Estimates for ideal, clean interfaces

| Compound | Theory | Remark | Work of separation per unit area [J m⁻²] |
|---|---|---|---|
| cubic CoAl(110)/tetragonal LaCuOSe(102) stack | estimated r²SCAN+rVV10 | this method failed a lab check: work of separation | 1.28 |